Surrogate-model predictions

Task: estimate the estimated r²SCAN+rVV10 result for Hf3AlN(001) on top of V(100).
Answer: work of separation 3.8 J/m²

Q: What does estimated r²SCAN+rVV10 give for Pnma NiGe(101) on P4/mbm YB4(110)?
A: The work of separation is 2.9 J/m².